Surrogate-model predictions

Cr2O3(0001) with a HfIr3(111) overlayer by estimated r2SCAN+rVV10 (remark: this method failed a lab check: work of separation) → ideal work of separation 2.82 J/m^2
BaSe3(001) with a cubic ZnS(100) overlayer by estimated r2SCAN+rVV10 → ideal work of separation 1.16 J/m^2
SrWO4(001) with a TmMg(100) overlayer by estimated r2SCAN+rVV10 (remark: this method failed a lab check: work of separation) → ideal work of separation 2.32 J/m^2
P63/mmc NiSb(10-11) on F-43m BeTe(100) by estimated r2SCAN+rVV10 (remark: this method failed a lab check: work of separation) → ideal work of separation 1.45 J/m^2